At the ML-r2SCAN level, melt-quenched amorphous Ge17Si8As10Te65 (remark: a learned potential made the glass) shows a static dielectric constant of 21.
According to an ML model of a dielectric-dependent hybrid + spin-orbit coupling, the β-AlIn0.5Ga0.5O3–β-Al1.5In0.25Ga0.25O3 heterointerface on β-In2O3(001) (remark: this method failed a lab check) has a ΔEc (β-Al1.5In0.25Ga0.25O3 relative to β-AlIn0.5Ga0.5O3) of 0.5 eV.
According to ML-r2SCAN, CaPbAs2O8 [C2, monoclinic] has a bulk modulus B of 81 GPa.
According to ML-r2SCAN, the (22-1) surface of Li2CuH3 [C2/c] has an ionization potential (IP) of 3.8 eV.
At the ML-r²SCAN+rVV10 level, cubic Ir(100) on trigonal Sc2C(10-10), lattice match 3 (remark: this method failed a lab check) shows a work of separation of 4.7 J m-2.
At the ML-r²SCAN+rVV10 level, the (02-21) surface of SrCu3 intermetallic [R-3m, rhombohedral] shows a surface energy γ of 1.1 J m-2.
At the ML-r²SCAN+rVV10 level, cubic MgPd(111) on cubic InP(100) (remark: this method failed a lab check) shows a work of separation of 2.4 J m-2.
According to an ML model of the study of a defect (r²SCAN+rVV10, against HSE06's band edges), O replacing H in AcH2I [P-3m1, trigonal] (remark: further charges may be stable) has an E_f(defect) at EF = (EV + EC)/2 for the most favorable chemical potentials of 1.5 eV.
At the ML-r2SCAN level, hafnium beryllium silicide (HfBeSi) [Pnma, orthorhombic] shows a ΔEf of -0.7 eV atom⁻¹.
According to ML-r²SCAN+rVV10, Cd2SbAs2I(20-1) [C2/c, monoclinic] has an ionization potential (IP) of 5.2 eV.
At the ML-r2SCAN level, bismuth uranium oxide (Bi6UO12) [R-3, rhombohedral] shows a total (electronic + ionic) dielectric constant of 30.
According to an ML model of the study of adsorption in HSE06 (starting from r²SCAN+rVV10's structures), the (111) surface of potassium strontium ruthenium oxide (K3Sr2RuO6) [C2/m, monoclinic] has a DFT-HSE06 adsorption energy of atomic hydrogen of -1.2 eV.
At the ML-r²SCAN+rVV10 level, melt-quenched amorphous 23.7Al2O3·20.1In2O3·31.7SnO2·24.5ZnO (remark: a learned potential made the glass) shows a Young's modulus of 121 GPa.
According to ML-r2SCAN, the (001) surface of praseodymium manganese germanide (PrMn2Ge2) [I4/mmm, tetragonal] has a WF of 2.5 eV.
At the ML-HSE06 level, iron lanthanum selenide (FeLa2Se4) [P-4b2, tetragonal] shows a predicted E_gap of 1.7 eV.
According to ML-r2SCAN, magnesium gallium carbide (MgGa2C2) [P-1, triclinic] (at 300 K) has a lattice thermal conductivity κl in the absence of isotopic disorder of 9 W/m·K.
At the ML-r²SCAN+rVV10 level, Sr7Mo4Au2S8O14(0001) [P63/mmc, hexagonal] shows a surface energy γ of 0.6 J m-2.
At the ML model of a dielectric-dependent hybrid + spin-orbit coupling level, the BiInO3–La0.5Bi0.5ScO3 heterointerface on Ba0.5Pb0.5TiO3(001) (remark: this method failed a lab check) shows a ΔEv (BiInO3 relative to La0.5Bi0.5ScO3) of 0.0 eV.
According to ML-r2SCAN, the (310) surface of InSn7 intermetallic [P-43m, cubic] has a surface energy γ of 0.6 J m-2.
According to ML-r²SCAN and r²SCAN+rVV10, YZn3As3 [C222] has a high-frequency dielectric constant of 14.
According to ML-HSE06, lanthanum silver aluminum sulfide (La2AgAlS5) [Cmc21, orthorhombic] has a predicted E_gap of 2.2 eV.
According to ML-r²SCAN with HSE06 band edges, Y5Ge3 on Si(001) (remark: this method failed a lab check) has an electron injection barrier of 0.1 eV.
According to ML-r²SCAN+rVV10, the (0001) surface of Gd5Si3C [P63/mcm] has a surface energy γ of 1.2 J m-2.
According to ML-r²SCAN+rVV10, amorphous Si59B31Ge10 oxide (remark: a learned potential made the glass) has a ρ of 2.3 g/cm^3.
At the ML-r²SCAN+rVV10 level, the (311) surface of zinc gallium silicide (ZnGa2Si) [P4/mmm, tetragonal] shows a surface energy γ of 0.6 J m-2.
According to ML-r²SCAN+U, the (100) surface of mercury tungsten tin oxide (HgWSnO6) [P42nm, tetragonal] (from the bulk band edges) has an ionization potential (IP) of 7.8 eV.
At the ML-r2SCAN level, the (110) surface of Cu2PSe4 [I-42m] shows a WF of 5.7 eV.
According to ML-r²SCAN+rVV10, Hf(0001) on GeO2(101) (rutile structure) (remark: this method failed a lab check) has a work of separation of 5.0 J m-2.
According to ML-r²SCAN+rVV10, two-layer NiCo2S4 (remark: this method failed a lab check) has a work of separation of 0.52 J m-2.
At the ML-RPBE level, the (001) surface of trititanium aluminide (Ti3Al) [P21/m, monoclinic] shows a H adsorption energy (RPBE) of -1.0 eV.
At the ML-r²SCAN with HSE06 band edges level, PdSb on CdSe(000-1) (remark: this method failed a lab check) shows an electron injection barrier of 0.3 eV.
According to ML-r²SCAN+rVV10, melt-quenched amorphous Pb27As7Se66 (remark: a learned potential made the glass) has a ρ of 6.0 g/cm^3.